{"compound": "CaPdTeO6(0001) surface", "space_group": "P312, #149", "system": "from the bulk band edges", "method": "ML-r2SCAN meta-GGA", "E_vac − E_VBM [eV]": 5.02}
{"compound": "Ba2Ga4IrPt", "space_group": "C2/m, #12", "method": "ML-r2SCAN meta-GGA", "shear modulus μ [GPa]": 26.5}
{"compound": "Te-Si-Ge-Ga-Se glass (25 at.% Si, 15 at.% Ge, 11 at.% Ga and 10 at.% Se, balance Te)", "method": "ML-r2SCAN+D3", "remark": "a learned potential made the glass", "formation energy [eV atom⁻¹]": -0.06}
{"compound": "Mg3GeO4", "space_group": "I-43m, #217", "method": "ML-r2SCAN meta-GGA", "bulk elastic modulus [GPa]": 144}
{"compound": "Ti2ScSn3", "space_group": "Immm, #71", "method": "ML-r2SCAN meta-GGA", "bulk elastic modulus [GPa]": 87}
{"compound": "RbTaOI4", "space_group": "C2", "system": "(010) surface", "method": "ML-r2SCAN meta-GGA", "E_vac − E_VBM [eV]": 6.10}
{"compound": "Ba10SrCaTe12", "space_group": "P-3, #147", "system": "Ca_Te", "method": "ML-DD-RSH-CAM", "remark": "further charges may be stable", "charge-state transition level (1-/0) referenced to the VBM [eV]": 2.93}
{"compound": "In(101) on La2SiO5(100) (X1 oxyorthosilicate structure)", "method": "ML-r2SCAN+rVV10 with HSE06 band edges", "n-type Schottky barrier [eV]": 2.25}
{"compound": "interface between crystalline Ti3TaC4 and hafnium oxide", "method": "ML-r2SCAN meta-GGA", "remark": "a learned potential made the glass; this method failed a lab check", "WF_eff [eV]": 4.39}
{"compound": "MgCd7Si8N16", "space_group": "P1, #1", "method": "ML-r2SCAN meta-GGA", "electron band mass [m_e]": 0.32}
{"compound": "film of rhombohedral zinc metatitanate (0001) on cubic calcium oxide (100)", "method": "ML-r2SCAN+rVV10", "remark": "this method failed a lab check", "work of separation per unit area [J/m^2]": 1.16}
{"compound": "S-Ge-Te-Se glass (21 at.% Ge, 17 at.% Te and 7 at.% Se, balance S)", "method": "ML-r2SCAN with HSE06's shift", "remark": "a learned potential made the glass; this method failed a lab check", "estimated Tauc gap [eV]": 1.53}
{"compound": "cubic ruthenium aluminide (110) on gallium selenide (0001) (P63/mmc)", "method": "ML-r2SCAN+rVV10 with HSE06 band edges", "remark": "this method failed a lab check", "n-type Schottky barrier [eV]": 0.62}
{"compound": "LiSiON", "space_group": "P-1, #2", "method": "ML-r2SCAN meta-GGA", "effective mass of holes [m_e]": 3.4}
{"compound": "P6/mmm CoSn(10-10) on Fd-3m C(100), fit 4", "method": "ML-r2SCAN+rVV10 with HSE06 band edges", "remark": "this method failed a lab check", "n-type Schottky barrier [eV]": 4.33}
{"compound": "iridium(IV) sulfide", "space_group": "Pnma, #62", "system": "C_S, in the growth that favours it most", "method": "ML-r2SCAN with HSE06 band edges", "remark": "further charges may be stable", "E_form (EF at midgap) [eV]": 3.32}
{"compound": "Al in Ta at 550 K", "method": "ML-r2SCAN meta-GGA", "segregation free energy at grain boundaries (ΔF_seg) [eV]": -0.62}
{"compound": "CaMgBe4P4", "space_group": "P-3m1, #164", "system": "Nb_Be", "method": "ML-DD-RSH-CAM", "remark": "further charges may be stable", "charge-state transition level (1-/0) referenced to the VBM [eV]": 1.44}
{"compound": "Nb2Ir2GaSb", "space_group": "I-42d, #122", "system": "H_i", "method": "ML-HSE06 hybrid DFT", "remark": "further charges may be stable", "charge-state transition level (0/1+) referenced to the VBM [eV]": 0.93}
{"compound": "CaCuNiF6", "space_group": "P42nm, #102", "method": "ML-HSE06 hybrid DFT", "estimated Eg [eV]": 4.15}
{"compound": "Th3Cd2Sn3Te11", "space_group": "Pnma, #62", "system": "Te vacancy hopping, path: the easiest", "method": "ML-HSE06 on a learned potential's paths", "migration energy [eV]": 0.98}
{"compound": "CsZn(NO2)3", "space_group": "R3, #146", "method": "ML-HSE06 hybrid DFT", "electronic part of the relative permittivity (εel)": 2.57}
{"compound": "amorphous Se94Si6 oxide", "method": "ML-r2SCAN meta-GGA", "remark": "a learned potential made the glass", "dielectric constant κ (static)": 9.4}
{"compound": "elemental selenium(110) surface", "space_group": "Fm-3m, #225", "method": "ML-r2SCAN meta-GGA", "surface energy per unit area [J/m^2]": 0.09}
{"compound": "cobalt distannide/boron arsenide (001)", "method": "ML-r2SCAN with HSE06 band edges", "remark": "this method failed a lab check", "n-type Schottky barrier [eV]": 1.36}
{"compound": "Sr3As4Ga2", "space_group": "C2/m, #12", "method": "ML-r2SCAN meta-GGA", "shear modulus μ [GPa]": 26.8}
{"compound": "Te2O3F2", "space_group": "P-1, #2", "system": "Fe_Te", "method": "ML-r2SCAN+rVV10 with HSE06 band edges", "remark": "further charges may be stable", "charge-state transition level (1-/0) referenced to the VBM [eV]": 1.35}
{"compound": "Zn2Ag4Sn2Hg2GeS7(100) surface", "space_group": "P1, #1", "method": "ML-r2SCAN meta-GGA", "surface energy per unit area [J/m^2]": 0.27}
{"compound": "KNdS₂", "space_group": "R-3m, rhombohedral", "system": "substitutional cobalt on the neodymium site", "method": "ML-r2SCAN+rVV10 with HSE06 band edges", "remark": "further charges may be stable; 4f levels left out", "charge-state transition level (0/1+) referenced to the VBM [eV]": 0.74}
{"compound": "1L-WSi2N4 on an indium(001) electrode", "method": "ML-r2SCAN+rVV10 with HSE06 band edges", "remark": "this method failed a lab check", "n-type Schottky barrier [eV]": 0.88}
{"compound": "Y3MgIn2", "space_group": "P-3m1, #164", "method": "ML-r2SCAN+rVV10", "formation enthalpy [eV atom⁻¹]": -0.50}
{"compound": "In2AsN", "space_group": "I-42d, #122", "system": "V_N[0], N-rich", "method": "ML-r2SCAN meta-GGA", "formation energy E_f [eV]": 0.82}